{"formula": "Si0.68Al0.32O0.92N0.61 glass", "xc": "ML-r2SCAN with HSE06's shift", "remark": "a learned potential made the glass; this method failed a lab check", "estimated Eg (Tauc) [eV]": 5.35}